Surrogate-model predictions for possibly hypothetical materials (not first-principles results).

[ML-PBEsol] Ti4Ge2N3 (P63/mmc), neutral N vacancy, N-rich: defect formation enthalpy ΔHf = 2.92 eV
[ML-r2SCAN] La12Ga5Al (I-43m), (110) surface: surface energy σ = 0.89 J m⁻²
[ML-r²SCAN+rVV10] Ba5Sb3Cl (P63/mcm, hexagonal): formation energy = -1.65 eV/atom
[ML-r2SCAN] InLiTeSe (I212121, orthorhombic), neutral selenium monovacancy, Se-rich: defect formation enthalpy ΔHf = 2.50 eV
[ML-r²SCAN+rVV10] single-layer PtSe2 in contact with Sn(101): ideal work of separation (unrelaxed) = 0.48 J m⁻²
[ML-r²SCAN+rVV10 with HSE06 band edges] MgO(001)/Mo(110) interface: Schottky barrier to the conduction band = 3.05 eV
[ML-r²SCAN+rVV10] Pd6HoLiO8 (Pm-3, cubic): B0 = 189 GPa
[ML-r2SCAN] amorphous Zr0.71Nb0.13B0.16 (remark: a learned potential made the glass; the modulus is about 15% above a fully relaxed glass's): modulus of elasticity = 83 GPa
[ML-r²SCAN+rVV10] InMgLaSr(104) slab (P4mm, tetragonal): surface energy σ = 0.81 J m⁻²
[ML-r2SCAN] HoRu3B2 (P6/mmm): ωp = 4.54 eV
[ML-HSE06] As2O5 (P212121, orthorhombic), chlorine incorporated on the oxygen sublattice (remark: further charges may be stable): ε(-/0) − Ev = 3.39 eV
[ML-r²SCAN and r²SCAN+rVV10] Ga2Mg2PN5 (Pca21, orthorhombic): static relative permittivity = 8.8
[ML-r²SCAN+rVV10] Ti2N(110)/Al(111) interface (remark: this method failed a lab check): work of separation W_sep = 2.97 J m⁻²
[ML-r²SCAN+rVV10] Sb2Se2O bilayer (remark: this method failed a lab check): ideal work of separation = 0.327 J m⁻²
[ML-r2SCAN] AlGaLaGe (Cmcm, orthorhombic): shear modulus = 38.7 GPa
[ML-r²SCAN+rVV10 with HSE06 band edges] cubic AgSbF6(110)/cubic InSb(110) interface: hole barrier from AgSbF6 into InSb = -2.71 eV